crystal, symmetry, functional, electron effective mass [m_0]
Mg7Cd2Sb4As10, #137, ML-r²SCAN+rVV10, 0.26
Zr3Pd8RuO24, #62, ML-DFT-r2SCAN, 3
Cs4HgBi2, R-3m, ML-r²SCAN+rVV10, 0.26
Na3Mg2UTe6, C2/m, ML-r²SCAN+rVV10, 5
ScHI2, #194, ML-DFT-r2SCAN, 1.5
Sc2TeO6, P321, ML-DFT-r2SCAN, 1.0
C24H20Fe3N10O10, #2, ML-r²SCAN+rVV10, 12
SrHf3SnS3O18, #31, ML-DFT-r2SCAN, 1.1
Cs3Li3Hg3PoTe8, #8, ML-r²SCAN+rVV10, 0.3
BaLaGa3O7, #35, ML-DFT-r2SCAN, 0.4
LiIn5S8, #216, "ML-HSE06 with spin-orbit coupling where it matters, over all directions", 0.17
TlVP2O7, #2, ML-r²SCAN+U, 14